Neural-network predictions

ML-r2SCAN+rVV10 run on TlCaAl3Si5O16 (P-1) finished: hole mass = 9.7 m₀
ML-HSE run on Ba2Ge (Pnma, No. 62), La_Ba (remark: further charges may be stable) finished: donor level (+/0) above Ev = 0.31 eV
an ML model of a dielectric-dependent hybrid with spin–orbit coupling run on β-(Al0.25Ga0.75)2O3/β-Al0.75In0.25GaO3 heterojunction, (001) orientation, at the in-plane lattice constant of β-Al0.75Ga1.25O3 (remark: this method failed a lab check) finished: conduction band offset Ec(β-Al0.75In0.25GaO3) − Ec(β-Al0.5Ga1.5O3) = 0.00 eV
ML-r2SCAN+rVV10 run on CrRu3 (Pmm2, No. 25), (100) facet finished: work function Φ = 4.78 eV
ML-r²SCAN run on a-Fe0.46Co0.33B0.12Si0.09 (remark: a learned potential made the glass) finished: gravimetric density = 7.55 g/cc
ML-r²SCAN run on Nd3As2S (Immm, No. 71) finished: E_f = -2.02 eV atom⁻¹
ML-r2SCAN+rVV10 run on Ag (111)/single-layer ZrNCl finished: ideal work of separation (unrelaxed) = 0.42 J m-2
ML-r2SCAN+U run on BaTb2NiO5 (Immm, No. 71), absolute temperature 300 K finished: lattice thermal conductivity κl in the absence of isotopic disorder = 3.3 W m⁻¹ K⁻¹
ML-r²SCAN run on NiClF5 (P21/m, No. 11) finished: E_f = -1.28 eV atom⁻¹
ML-HSE06 with spin–orbit coupling run on AlAsP (P fraction 0.8125)/AlAsP (P fraction 0.6875) heterojunction, (001) orientation, at the in-plane lattice constant of GaAs (remark: this method failed a lab check) finished: conduction band offset Ec(AlAs0.3125P0.6875) − Ec(AlAs0.1875P0.8125) = 0.05 eV
ML-HSE run on CrTeO4 (Pca21, No. 29) finished: predicted energy gap = 2.28 eV
ML-r²SCAN run on a-SiO2/(B,Ge)Ox/a-HfO2 (B:Ge = 75:25 in the interlayer) (remark: a learned potential made the glass; this method failed a lab check; the HfO2 is largely crystalline) finished: threshold voltage shift ΔVth = -0.151 V
ML-r²SCAN run on CsAsBrF3 (P-1, No. 2) finished: high-frequency dielectric constant = 2.58
ML-r2SCAN with hybrid band edges run on a-Ga0.5Zr0.5O1.27N0.32 on a 4H-SiC substrate (remark: a learned potential made the glass; this method failed a lab check) finished: conduction-edge offset (barrier for electrons) = -0.01 eV
ML-r2SCAN+rVV10 with HSE06 band edges run on diamond-structured C (110)–In (101) interface finished: n-type Schottky barrier height = 4.10 eV
ML-r2SCAN+rVV10 run on ordered Zn2GaCuTe1.6Se2.4 (P-3m1, No. 164) finished: G = 24.3 GPa
ML-HSE run on Ag6MgO4 (P63mc, No. 186) finished: high-frequency dielectric constant = 5.72
ML-r2SCAN with hybrid band edges run on a-LaO1.09N0.27 on a GaAs substrate (remark: a learned potential made the glass; this method failed a lab check) finished: conduction-edge offset (barrier for electrons) = 1.13 eV
an ML model of a learned potential run on melt-quenched amorphous Mg0.58Al0.34Ti0.08Ox finished: specific mass = 3.03 g/cc
ML-r2SCAN+rVV10 run on LiGaO2 (100)–Mg (0001) interface (remark: this method failed a lab check) finished: work of separation = 1.84 J m-2
ML-DD-RSH-CAM run on Ru3Al2Si3 (P-1, No. 2), Ca_Ru (remark: further charges may be stable) finished: donor level (+/0) above Ev = 0.10 eV
ML-r2SCAN with HSE06 band edges run on IrGa/AlGaN2 (000-1) Schottky junction (remark: this method failed a lab check) finished: n-type Schottky barrier height = 2.14 eV
ML-r2SCAN with HSE06 band edges run on Ba2GaO2(AsO4) (P-1, No. 2), V_Ba, growth conditions giving the lowest defect formation energy (remark: further charges may be stable) finished: defect formation energy E^f for a mid-gap Fermi level = 2.42 eV
ML-r²SCAN run on film of largely disordered AlHf on a-Al2O3 (remark: a learned potential made the glass; this method failed a lab check) finished: effective work function = 3.63 eV